These calculated values have been blurred a little, so none is exact

formula, system, theory, remark, result
monoclinic HfO2, Lu_Hf substitution beside Lu at a Hf site, approximate HSE06, the host may rearrange around Lu_Hf–Lu_Hf(0), ε(0/-2) − E_V 0.16 eV
4H-SiC, V_C-H_i complex, approximate HSE06, -, energy of the +1/0 transition above the valence band top 1.78 eV